Calculated results with some random noise added

Compound, Space group, Case, Method, Remark, Result
wurtzite GaN, -, Ca occupying one Ga site directly beside substitutional Si on the Ga site, approximate HSE06, -, binding energy (positive if they attract) (Ca_Ga(0) + Si_Ga(+1) → Ca_Ga–Si_Ga(+1)) 0.24 eV
zinc-blende CdTe, F-43m, As atom occupying a Te site next to As in place of one Te atom, approximate HSE06, the host may rearrange around As_Te(+1), association energy for As_Te(+1) + As_Te(+1) → As_Te–As_Te(+2) 0.75 eV
monoclinic ZrO2, -, nearest-neighbor pair of a F_i interstitial and Y at a Zr site, approximate HSE06, Y_Zr–F_i can rearrange into a lower defect; F_i can rearrange into a lower defect, complex binding energy with E_F at the conduction band's bottom 0.09 eV
wurtzite AlN, -, carbon atom occupying a nitrogen site next to the nitrogen vacancy, approximate HSE06, -, binding energy (positive if they attract) (C_N(0) + v_N(+2) → C_N–v_N(+2)) 1.11 eV
zinc-blende ZnS, F-43m, nearest-neighbour configuration of a vacancy on the Zn sublattice and interstitial H, approximate HSE06, the host may rearrange around v_Zn–H_i(+1), pair binding energy (v_Zn(0) + H_i(+1) → v_Zn–H_i(+1)) 1.27 eV
α-quartz SiO2, -, first-neighbour pair formed by Hf substituting for Si and a single N atom replacing O, approximate HSE06, Hf_Si–N_O(+3) may not be converged, binding energy (attraction positive) for Hf_Si(0) + N_O(+1) + 2 h⁺ → Hf_Si–N_O(+3) 1.54 eV
β-Ga2O3, -, C_O-Ga_i pair, approximate HSE06, -, "complex binding energy, C_O(0) + Ga_i(+1) → C_O–Ga_i(+1) 3.66 eV"
"In0.5Ga0.5As, with In and Ga in alternate (001) planes (the real alloy is mostly random)", -, C substituting for As as a nearest neighbour of C on the As sublattice, approximate HSE06, -, binding energy (positive if they attract) (C_As(-1) + C_As(-1) → C_As–C_As(-2)) -0.51 eV
alpha-quartz GeO2, P3121, complex of Al substituting for Ge and Si on the Ge site, approximate HSE06, -, neutral-state association energy 0.38 eV
zinc-blende GaAs, -, substitutional Cu on the Ga sublattice paired with a Li_i interstitial, approximate HSE06, -, binding energy (positive if they attract) (Cu_Ga(-1) + Li_i(+1) → Cu_Ga–Li_i(0)) 1.05 eV
MgO, Fm-3m, interstitial hydrogen beside substitutional scandium on the magnesium sublattice, approximate HSE06, -, pair binding energy for a Fermi level at mid-gap -0.46 eV
monoclinic HfO2, P21/c, nearest-neighbour pair of one Nb atom in place of a host Hf atom and one In atom in place of a host Hf atom, approximate HSE06, -, binding energy associated with In_Hf(-1) + Nb_Hf(-1) → In_Hf–Nb_Hf(-2) 0.12 eV
zircon-type ZrSiO4, -, F on O's site next to a vacancy of O, approximate HSE06, the host may rearrange around F_O(-1), charge-conserving binding energy for F_O(-1) + v_O(0) → F_O–v_O(-1) 0.12 eV
zinc-blende InP, -, P at an In site paired with Sn at an In site, approximate HSE06, -, complex binding energy for total charge +3 -1.04 eV
hexagonal BN, -, nearest-neighbor pair of silicon at a boron site and a magnesium atom occupying a boron site, approximate HSE06, -, binding energy of the neutral pair 3.13 eV
HfZrO4, Pc, "magnesium replacing a hafnium atom beside aluminum replacing a hafnium atom, an ordered alloy", approximate HSE06, the host may rearrange around Al_Hf–Mg_Hf(-1), charge-conserving binding energy for Al_Hf(0) + Mg_Hf(-1) → Al_Hf–Mg_Hf(-1) 1.72 eV
4H-SiC, -, C substituting for Si as a nearest neighbour of Si occupying one C site, approximate HSE06, -, neutral-state association energy 1.88 eV
bixbyite In2O3, -, N at a site normally held by O in the first coordination shell of Zr occupying one In site, approximate HSE06, -, binding energy of the +2 complex -0.15 eV
diamond (C), -, Mg_C-Sn_C pair, approximate HSE06, -, binding energy for all-neutral constituents 5.45 eV
silicon, -, complex of a Sn atom occupying a Si site and a vacant Si site, approximate HSE06, the host may rearrange around v_Si(-2), stabilization energy of the pair in Sn_Si(0) + v_Si(-2) → Sn_Si–v_Si(-2) 1.21 eV
cubic Sc2O3, Ia-3, Si_Sc-H_i complex, approximate HSE06, -, fixed-charge binding energy for Si_Sc(+1) + H_i(+1) → Si_Sc–H_i(+2) 0.23 eV
HfSiO4, I41/amd, nearest-neighbor pair of substitutional Ti on the Hf sublattice and P replacing a Si atom, approximate HSE06, -, E_B (neutral) 3.9 eV
corundum (Al2O3), -, C on O's site next to Ga on Al's site, approximate HSE06, -, binding energy associated with C_O(0) + Ga_Al(0) → C_O–Ga_Al(0) 0.46 eV
wurtzite ZnO, -, N on O's site next to interstitial Zn, approximate HSE06, -, pair binding energy (N_O(-1) + Zn_i(+2) → N_O–Zn_i(+1)) 1.45 eV